Formula  Symmetry  Case  Method  Remark  Formation energy at the VBM for charge state +1 [eV]
MgGa2Te3Se  No. 74  oxygen atom occupying a tellurium lattice site, at the allowed chemical potentials that minimize its formation energy  ML-r2SCAN with HSE06 band edges  further charges may be stable  2.25
Ba2Y2O5  C2/m  Hf on Y's site, in the growth that favours it most  ML-r2SCAN with HSE06 band edges  further charges may be stable  -2.81
ZnAu2F8  P21/c  S on F's site, in the growth that favours it most  ML-r2SCAN with HSE06 band edges  further charges may be stable  3.40
BiInS3  P21/m  Sn on In's site, in the growth that favours it most  ML-r2SCAN+rVV10 with HSE06 band edges  further charges may be stable  -1.12
ScAl3C3  P63/mmc  interstitial H, in the growth that favours it most  ML-r2SCAN with HSE06 band edges  further charges may be stable  0.53
ordered MgSn0.5Si0.5P2  No. 82  interstitial hydrogen, at the allowed chemical potentials that minimize its formation energy  ML-r2SCAN with HSE06 band edges  further charges may be stable  0.30
Sc7InO12  No. 2  interstitial hydrogen, at the allowed chemical potentials that minimize its formation energy  ML-r2SCAN with HSE06 band edges  further charges may be stable  -1.92